Output of a DFT surrogate for real and hypothetical materials (not calculations):

Within ML-r2SCAN meta-GGA, Ba3Ag2 (space group Immm) is found to have a phonon-limited resistivity at 300 K of 72 μΩ cm.
Within ML-r2SCAN meta-GGA, crystalline NiNb in contact with a-ZrO2 (remark: a learned potential made the glass; this method failed a lab check) is found to have an effective work function of 3.83 eV.
Tl4ScY2LaS8 (space group P2/m) was studied in ML-r²SCAN and r²SCAN+rVV10, where its static dielectric constant equals 25.1.
amorphous Si35.4Al5.3O20.2N39.1 was studied in ML-r²SCAN+rVV10 (remark: a learned potential made the glass), where its density equals 2.90 g/cm³.
A fluorine monovacancy (V_{F}) in Au2CdF8 (space group P2_1/c) was studied in ML-r²SCAN with HSE06 band edges (remark: further charges may be stable), where its transition level above valence band (0/-1) equals 3.84 eV.
Si0.125Ge0.875/Si0.71875Ge0.28125 on ZnTe(001) was studied in ML-HSE06 with spin–orbit coupling (remark: this method failed a lab check), where its hole barrier from the first layer into the second equals 0.31 eV.
SrO(100) (Fm-3m)/Si(110) (Fd-3m) was studied in ML-r²SCAN+rVV10 with HSE06 band edges, where its valence offset (film less substrate) equals -2.58 eV.
ScNb on amorphous HfO2 was studied in ML-r2SCAN meta-GGA (remark: a learned potential made the glass; this method failed a lab check), where its effective work function equals 3.37 eV.
ZnMg2O3 (space group P-3m1) was studied in ML-r2SCAN meta-GGA, where its hole mass equals 2.30 m_e.
amorphous Si22.2B5.2Zr4.2La3.1O65.3 was studied in ML-r²SCAN+rVV10 (remark: a learned potential made the glass), where its Young's modulus equals 60 GPa.
the NiTe2–ML BiOBr interface was studied in ML-r²SCAN+rVV10, where its unrelaxed work of separation equals 0.24 J/m².
Within ML-HSE06 hybrid DFT, In2LiSbTe2 (space group Cc) is found to have a formation energy of -0.56 eV/atom.